Predictions of a model fitted to DFT for possibly hypothetical materials

- AlSb/InAs0.5P0.5 on InAs(001): ML-HSE06+SOC (remark: this method failed a lab check) conduction band offset (InAs0.5P0.5 relative to AlSb) -1.1 eV
- interface of Al0.4375In0.5625As with In0.8125Al0.1875As0.75P0.25, strained to InP (001): ML-HSE06+SOC (remark: this method failed a lab check) conduction band offset (In0.8125Al0.1875As0.75P0.25 relative to In0.5625Al0.4375As) -0.2 eV
- Hg0.4375Cd0.5625S/Cd0.75Mg0.25Se on InP(001): ML-HSE06+SOC (remark: this method failed a lab check) conduction band offset (Cd0.75Mg0.25Se relative to Hg0.4375Cd0.5625S) 0.7 eV
- interface of Ga0.875Al0.125P with GaAs, strained to GaAs (001): ML-HSE06+SOC (remark: this method failed a lab check) conduction band offset (GaAs relative to Al0.125Ga0.875P) 0.0 eV